Calculated results with some random noise added

gallium antimonide, vacancy-Te pair (V_Sb–Te_Sb) by approximate DFT-HSE06 (remark: Te_Sb–v_Sb can rearrange into a lower defect; v_Sb(-1) can rearrange into a lower defect; v_Sb can rearrange into a lower defect) => binding energy Eb ((Te_Sb-V_Sb)^{2-} formed from Te_Sb^{1+} + V_Sb^{1-} + 2 e⁻, energy cost of separating the pair) 0.49 eV
CuAu-I ordered InGaAs2 (P-4m2), Zn on Ga's site next to a vacancy of As, an ordered alloy by approximate DFT-HSE06 => binding energy Eb (neutral defects, energy cost of separating the pair) 1.43 eV
rhombohedral lanthanum aluminum oxide (R-3c), N-Mg pair (N_O–Mg_Al) by approximate DFT-HSE06 => binding energy Eb (Fermi energy at the conduction band edge, energy cost of separating the pair) -0.53 eV
β-Ga2O3 (C2/m), Hf on Ga's site next to a vacancy of Ga by approximate DFT-HSE06 (remark: Hf_Ga–v_Ga can rearrange into a lower defect; v_Ga can rearrange into a lower defect) => binding energy Eb ((Hf_Ga-V_Ga)^{0} formed from Hf_Ga^{1+} + V_Ga^{1-}, energy cost of separating the pair) 1.08 eV